At the ML-DFT-r2SCAN level, Sn<sub>4</sub>CoSr (P6/mmm, hexagonal) shows a DOS at E<sub>F</sub> with SOC of 0.354 per eV per atom.

At the ML-DFT-r2SCAN level, Pt<sub>2</sub>AlMg (Cmmm, orthorhombic) shows a DOS at E<sub>F</sub> with SOC of 0.212 per eV per atom.